Machine-learning estimates, not calculations

{"formula": "orthorhombic Cu3Ge(001)/cubic YSb(100) interface", "xc": "ML-r2SCAN+rVV10", "separation work [J m⁻²]": 1.43}
{"formula": "cubic TiC(100)/cubic MgPd(111) interface", "xc": "ML-r2SCAN+rVV10", "separation work [J m⁻²]": 2.09}
{"formula": "tetragonal ZrO2(001)/rock-salt NaI(100) interface", "xc": "ML-r2SCAN+rVV10", "separation work [J m⁻²]": 0.29}
{"formula": "rutile RuO2(110)/rhombohedral MgPSe3(0001) interface", "xc": "ML-r2SCAN+rVV10", "remark": "this method failed a lab check: work of separation", "separation work [J m⁻²]": 0.45}
{"formula": "CoSi2(111) (fluorite type)–TiAl(101) interface", "xc": "ML-r2SCAN+rVV10", "remark": "this method has passed no lab check, and failed one on pairs that react", "ideal work of separation (W_sep) [J m⁻²]": 3.48}
{"formula": "cubic ScN(100)/wurtz-stannite Cu2HgSiS4(110) interface", "xc": "ML-r2SCAN+rVV10", "separation work [J m⁻²]": 0.54}
{"formula": "CsCl-type NdZn(111)/rhombohedral Sb(0001) interface", "xc": "ML-r2SCAN+rVV10", "separation work [J m⁻²]": 1.84}
{"formula": "rhombohedral Sb(0001)/cubic CoSi(100) interface", "xc": "ML-r2SCAN+rVV10", "separation work [J m⁻²]": 1.19}
{"formula": "InSe(0001) (P63/mmc)/cubic ZrO2(110) interface", "xc": "ML-r2SCAN+rVV10", "separation work [J m⁻²]": 0.52}
{"formula": "orthorhombic PdSi(101)/hexagonal Sc5Ge3(0001) interface", "xc": "ML-r2SCAN+rVV10", "separation work [J m⁻²]": 2.87}
{"formula": "tetragonal Cr5B3(001)/antifluorite Mg2Si(111) interface", "xc": "ML-r2SCAN+rVV10", "remark": "this method failed a lab check: work of separation", "separation work [J m⁻²]": 2.86}
{"formula": "cubic RuAl(100)/half-Heusler DyNiSb(100) interface", "xc": "ML-r2SCAN+rVV10", "remark": "this method failed a lab check: work of separation", "separation work [J m⁻²]": 3.69}
{"formula": "rock-salt TbAs(100)/Heusler Co2MnGe(100) interface", "xc": "ML-r2SCAN+rVV10", "separation work [J m⁻²]": 3.05}
{"formula": "hexagonal Tc(10-10)/orthorhombic Sr2Sn(001) interface", "xc": "ML-r2SCAN+rVV10", "remark": "this method failed a lab check: work of separation", "separation work [J m⁻²]": 2.04}
{"formula": "C15 YPt2(110)/hexagonal Ti2AlC(0001) interface", "xc": "ML-r2SCAN+rVV10", "separation work [J m⁻²]": 4.34}
{"formula": "hexagonal Nb2AlC(0001)/rhombohedral La4Ti3O12(0001) interface", "xc": "ML-r2SCAN+rVV10", "remark": "this method failed a lab check: work of separation", "separation work [J m⁻²]": 1.79}
{"formula": "MAX-phase Ti2GaN(0001)/fcc Au(100) interface", "xc": "ML-r2SCAN+rVV10", "separation work [J m⁻²]": 4.51}
{"formula": "Im-3m V(100) on C2/m Ga4GeO8(20-1)", "xc": "ML-r2SCAN+rVV10", "remark": "this method failed a lab check: work of separation", "separation work [J m⁻²]": 1.48}
{"formula": "P6/mmm CoSn(0001) on I4/mmm NbGa3(001)", "xc": "ML-r2SCAN+rVV10", "separation work [J m⁻²]": 3.41}
{"formula": "β-WP2(010)/trigonal Te(10-10) interface", "xc": "ML-r2SCAN+rVV10", "remark": "this method failed a lab check: work of separation", "separation work [J m⁻²]": 0.34}
{"formula": "P6/mmm SrAg5(11-21) on Pmmn RuB2(001)", "xc": "ML-r2SCAN+rVV10", "separation work [J m⁻²]": 2.49}
{"formula": "I-42d CuAlSe2(110) on I4/mmm BaO2(001)", "xc": "ML-r2SCAN+rVV10", "separation work [J m⁻²]": 0.85}
{"formula": "rhombohedral Ni3S2(10-11)/tetragonal MgF2(110) interface", "xc": "ML-r2SCAN+rVV10", "remark": "this method failed a lab check: work of separation", "separation work [J m⁻²]": 0.34}
{"formula": "trigonal Co2AlSi2(01-11)/tetragonal PbTiO3(100) interface", "xc": "ML-r2SCAN+rVV10", "remark": "this method failed a lab check: work of separation", "separation work [J m⁻²]": 1.55}
{"formula": "P6/mmm YCu5(10-10) on Pnnm In4Se3(100)", "xc": "ML-r2SCAN+rVV10", "remark": "this method failed a lab check: work of separation", "separation work [J m⁻²]": 2.21}
{"formula": "Ti-ended Ti2SC(0001) (211 MAX type)–Cu(001) interface", "xc": "ML-r2SCAN+rVV10", "remark": "this method has passed no lab check, and failed one on pairs that react", "ideal work of separation (W_sep) [J m⁻²]": 3.94}
{"formula": "chalcopyrite CuBS2(103)/orthorhombic PdF4(100) interface", "xc": "ML-r2SCAN+rVV10", "separation work [J m⁻²]": 1.42}
{"formula": "Al(111) on Al-ended Ta2AlC(0001) (211 MAX structure)", "xc": "ML-r2SCAN+rVV10", "remark": "this method has passed no lab check, and failed one on pairs that react", "ideal work of separation (W_sep) [J m⁻²]": 2.37}
{"formula": "cubic ScPd3(111)/hexagonal Ta3AlC2(0001) interface", "xc": "ML-r2SCAN+rVV10", "separation work [J m⁻²]": 4.37}
{"formula": "monoclinic ScTaO4(11-1)/chalcopyrite MgGeP2(101) interface", "xc": "ML-r2SCAN+rVV10", "separation work [J m⁻²]": 0.99}
{"formula": "tetragonal CaHI(001)/cubic SrS(100) interface", "xc": "ML-r2SCAN+rVV10", "separation work [J m⁻²]": 0.24}
{"formula": "Fm-3m LaN(100) on F-43m AlAs(100)", "xc": "ML-r2SCAN+rVV10", "separation work [J m⁻²]": 1.56}